Output of a DFT surrogate for materials that may not exist.

Formula & Symmetry & Case & Method & Remark & Result \\
\hline
orthorhombic Ca$_{3}$CuO$_{4}$ (calcium copper oxide) & Pmma & - & ML-HSE06 & - & estimated energy gap 3.39 eV \\
Pb(001) on MoN-ended MoN(11−20) (δ-MoN structure) & - & - & ML-r²SCAN+rVV10 & this method failed a lab check & interface separation energy 1.61 J/m² \\
junction between In$_{0.125}$Al$_{0.125}$Ga$_{0.75}$As$_{0.4375}$Sb$_{0.5625}$ and GaSb$_{0.5}$As$_{0.5}$, coherently strained to (001)-oriented InP & - & - & ML-HSE06 with spin–orbit coupling & this method failed a lab check & hole barrier from In$_{0.125}$Al$_{0.125}$Ga$_{0.75}$As$_{0.4375}$Sb$_{0.5625}$ into GaAs$_{0.5}$Sb$_{0.5}$ 0.06 eV \\
La2Au2Si & C2/m & - & ML-r2SCAN & - & heat of formation -0.86 eV atom⁻¹ \\
tetragonal ordered Mg$_{0.75}$Zn$_{0.25}$O & P4/mmm & N on the O site, in the growth environment that most promotes this defect & ML-r²SCAN with HSE06 band edges & further charges may be stable & formation energy with the Fermi level at midgap 2.17 eV \\
film of fluorite calcium fluoride (110) on fluorite calcium fluoride (111) & - & - & ML-r²SCAN+rVV10 with HSE06 band edges & - & hole barrier from the film into the substrate 0.00 eV \\
tetragonal Pd$_{6}$SnTe$_{2}$ (palladium tin telluride) & I4mm & - & ML-r2SCAN & - & plasma energy ħω_p 3.48 eV \\
tetragonal Na$_{7}$Li$_{7}$In$_{2}$Sb$_{12}$O$_{42}$ & P4mm & - & ML-r2SCAN & - & heat of formation -1.70 eV atom⁻¹ \\